Surrogate-model predictions

film of cubic YP (100) on tetragonal MgSb2O6 (100); ML-estimated r2SCAN+rVV10 (remark: this method failed a lab check: work of separation); interface separation energy: 1.35 J/m^2
film of trigonal HfTe2 (0001) on orthorhombic Ti9Se2 (100); ML-estimated r2SCAN+rVV10; interface separation energy: 1.6 J/m^2
film of trigonal Ag2F (10-10) on orthorhombic ScGe (001); ML-estimated r2SCAN+rVV10; interface separation energy: 2.49 J/m^2
MnP-structured NiGe (011)/Pt (111) interface; ML-estimated r2SCAN+rVV10 (remark: this method has passed no lab check, and failed one on pairs that react); work of interfacial separation per unit area: 3.43 J/m^2
rock salt-structured TiC (001)/Nb (110) interface; ML-estimated r2SCAN+rVV10 (remark: this method has passed no lab check, and failed one on pairs that react); work of interfacial separation per unit area: 3.76 J/m^2
film of tetragonal Ca4P2O (001) on cubic CdTe (110); ML-estimated r2SCAN+rVV10; interface separation energy: 0.72 J/m^2
Pnma Ni2Si(001) on P3121 GeO2(10-10); ML-estimated r2SCAN+rVV10 (remark: this method failed a lab check: work of separation); interface separation energy: 2.94 J/m^2
film of hexagonal MoTe2 (0001) on cubic BaS (100); ML-estimated r2SCAN+rVV10; interface separation energy: 0.38 J/m^2
Ta-ended TaN (10−12) (tungsten carbide type)/Li (110) interface; ML-estimated r2SCAN+rVV10 (remark: this method has passed no lab check, and failed one on pairs that react); work of interfacial separation per unit area: 2.22 J/m^2
film of orthorhombic Cu2SnTe3 (101) on hexagonal ZnS (10-10) [4H polytype]; ML-estimated r2SCAN+rVV10 (remark: this method failed a lab check: work of separation); interface separation energy: 0.5 J/m^2
Cmcm NiB(110) on Pm-3m RbGeI3(110); ML-estimated r2SCAN+rVV10 (remark: this method failed a lab check: work of separation); interface separation energy: 1.18 J/m^2
film of hexagonal MoP (0001) on hexagonal LaGa2 (0001); ML-estimated r2SCAN+rVV10; interface separation energy: 3.92 J/m^2
film of rhombohedral Bi (0001) on hexagonal LiO (0001); ML-estimated r2SCAN+rVV10 (remark: this method failed a lab check: work of separation); interface separation energy: 0.41 J/m^2
Pmmn Ag3Sn(100) on Fm-3m CaF2(110); ML-estimated r2SCAN+rVV10 (remark: this method failed a lab check: work of separation); interface separation energy: 0.46 J/m^2
film of hexagonal V2AlC (0001) on rhombohedral Bi2Te3 (0001); ML-estimated r2SCAN+rVV10 (remark: this method failed a lab check: work of separation); interface separation energy: 2.59 J/m^2
film of cubic PdGa (100) on cubic ScNi2 (100); ML-estimated r2SCAN+rVV10; interface separation energy: 3.3 J/m^2
film of orthorhombic FeAl6 (111) on cubic Al (111); ML-estimated r2SCAN+rVV10; interface separation energy: 1.81 J/m^2
Fddd TiSi2(111) on Pm-3m LuMg(110); ML-estimated r2SCAN+rVV10; interface separation energy: 2.7 J/m^2
Pnma IrGe(001) on I4/mmm NbPd3(112); ML-estimated r2SCAN+rVV10; interface separation energy: 3.4 J/m^2
film of cubic AlP (100) on tetragonal SnO (001); ML-estimated r2SCAN+rVV10; interface separation energy: 0.72 J/m^2
Pm-3m ScPt3(110) on P4/nmm AgLaOS(001); ML-estimated r2SCAN+rVV10 (remark: this method failed a lab check: work of separation); interface separation energy: 2.28 J/m^2
film of cubic V3Sb (100) on rhombohedral NaRhO2 (10-14); ML-estimated r2SCAN+rVV10 (remark: this method failed a lab check: work of separation); interface separation energy: 2.77 J/m^2
Pnma Ru2Si(010) on Cmcm TiSi2(021); ML-estimated r2SCAN+rVV10; interface separation energy: 3.94 J/m^2
film of cubic Na (100) on orthorhombic Na2PtO2 (001); ML-estimated r2SCAN+rVV10 (remark: this method failed a lab check: work of separation); interface separation energy: 0.56 J/m^2